crystal, symmetry, system, method, remark, result
Mg5V3O12F, P63/m, -, ML-r2SCAN+rVV10, -, B0 108 GPa
hafnium cobalt antimonide (Hf₆CoSb₂), P-62m, -, ML-r²SCAN, -, formation enthalpy -0.5 eV/atom
ordered Y₂Mo₀.₅W₀.₅O₆, C222, -, ML-r²SCAN, -, predicted bandgap energy 2.8 eV
RbGe₂N₃, Cmc2₁, -, ML-r²SCAN, -, static dielectric constant ε0 11
"a-Li–Sb–P–Te (26 at.% Li, 28 at.% Sb, 11 at.% P and 35 at.% Te)", -, -, ML-r2SCAN+rVV10, a learned potential made the glass, tensile modulus 28 GPa
ordered Hf₀.₅Ti₀.₅S (113), P4/mmm, -, ML-r²SCAN, -, work function Φ 3.5 eV
manganese platinum telluride (Mn₂PtTe), I4/mmm, (001) surface, ML-r²SCAN, -, r²SCAN ΔE_ads(H) 0.3 eV
"junction between InGaAs (50% In) and In₀.₈₇₅Ga₀.₁₂₅As₀.₆₈₇₅P₀.₃₁₂₅, (001) orientation, at the in-plane lattice constant of InP", -, -, ML-HSE06+SOC, this method failed a lab check, valence-band edge of In₀.₅Ga₀.₅As above that of In₀.₈₇₅Ga₀.₁₂₅As₀.₆₈₇₅P₀.₃₁₂₅ 0.1 eV
magnesium manganese sulfide (Mg₄MnS₅), I-4, -, ML-r2SCAN+rVV10, without LO-TO splitting, highest optical phonon frequency at Γ 348 1/cm
In4Ta3O6, P4/nmm, -, ML-r2SCAN+rVV10, -, B0 107 GPa
CaSn2O4, Imma, "(211) surface, from the bulk band edges", ML-HSE, -, IP 4.7 eV
amorphous Sb74Al13La13 oxide, -, -, an ML model of a learned potential, -, density ρ 4.6 g/cm3
KTlCdSnTe₄ (110), P-42c, -, ML-r2SCAN+rVV10, -, IP 4.2 eV
Sn12Ge2B3Se6S5, R-3m, -, ML-r²SCAN, -, predicted bandgap energy 0.0 eV
"a-C₀.₇₀₅N₀.₂₉₅:H (5 at.% H, density 2.712 g/cm³)", -, -, ML-r²SCAN, a learned potential made the glass, static dielectric constant 9
barium copper silicide (Ba₃Cu₂Si₄), C2/m, (001) surface, ML-r²SCAN, -, r²SCAN ΔE_ads(O) -1.9 eV
La(111)–YVO₄(100) interface, -, -, ML-r2SCAN+rVV10, this method failed a lab check, ideal work of separation 1.6 J m⁻²
rubidium platinum hydride (Rb₂PtH₆), Fm-3m, -, ML-HSE, -, predicted bandgap energy 5.1 eV
GaRuO4, P21/c, -, ML-r²SCAN, -, B0 222 GPa
MgSe₂O₇, P-1, -, ML-HSE, -, predicted bandgap energy 5.3 eV
ordered Sr₂BeW₀.₈Mo₀.₂O₆, I4/m, -, ML-r2SCAN+U, -, predicted bandgap energy 2.7 eV
tantalum aluminum carbide (Ta₃Al₂C), P4₁32, (520) surface, ML-r²SCAN, -, surface energy σ 2.7 J m⁻²
monolayer TiS₃ contacted by Ru(0001), -, -, ML-r2SCAN+rVV10, -, work per unit area to rigidly separate the interface 3.0 J m⁻²
C, P63/mmc, dilute Ge solute, ML-r²SCAN, -, solution energy relative to the elemental solute 6.1 eV